crystal & symmetry & functional & predicted least direct gap with spin-orbit coupling [eV] \\
\hline
AlSb2S2Cl4 & P-1 & ML-r²SCAN+rVV10 & 1.73 \\
NaIrH$_2$Cl$_8$ & C2/m, No. 12 & ML-HSE06 & 1.28 \\
SrPbBr$_4$ & P4$_3$, No. 78 & ML-r²SCAN+rVV10 & 3.11 \\
In$_6$Ga$_2$Te$_3$Se$_9$ & Cmc2$_1$, No. 36 & ML-GW (G₀W₀@r²SCAN) & 1.92 \\
K$_4$Mg$_4$Cd$_3$N$_{12}$O$_{41}$ & C2/c, No. 15 & ML-r2SCAN & 3.58 \\
Cs$_2$Hg$_3$Sn$_2$ & I2$_1$3, No. 199 & ML-r2SCAN & 0.68 \\
CsCdIBr$_2$ & P4/mmm, No. 123 & ML-HSE06 & 1.58 \\
Pt$_2$ZrO$_6$ & P$\bar{3}$1m, No. 162 & ML-r2SCAN & 1.89 \\
CaAlBO$_4$ & P2$_1$, No. 4 & ML-HSE06 & 7.09 \\
Rb2YAcSe4 & P2/m & ML-r²SCAN+rVV10 & 2.40 \\
Sr$_2$Ni$_3$Au$_{10}$O$_{20}$ & Ibam, No. 72 & ML-r2SCAN & 0.94 \\
Ca3CdAu8O16 & Pm & ML-HSE06 & 2.71 \\
Ag2SnCl4 & I4/mmm & ML-HSE06 & 2.99 \\
VSnTeSeClO7 & P21/c & ML-r²SCAN+rVV10 & 1.92 \\
MgSn$_2$O$_2$(PO$_4$)$_2$ & Fdd2, No. 43 & ML-HSE06 & 4.76 \\
Cu$_2$TaO$_4$ & Pnma, No. 62 & ML-GW (G₀W₀@r²SCAN) & 1.08 \\